Surrogate-model predictions

Crystal  Method  Remark  Ideal work of separation [J m⁻²]
Pnnm CuSe2(101) on Fm-3m Rh(100)  ML-r2SCAN+rVV10  -  2.71
CuPd (110) deposited on B-terminated ScB₂ (0001)  ML-r2SCAN+rVV10  this method has passed no lab check, and failed one on pairs that react  4.28
cubic CoSi (100) on a tetragonal InGaSb₂ (100) [zincblende (110)] substrate  ML-r2SCAN+rVV10  this method failed a lab check: work of separation  1.37
tetragonal TaO₂ (100) on a hexagonal InN (10-10) substrate  ML-r2SCAN+rVV10  this method failed a lab check: work of separation  1.72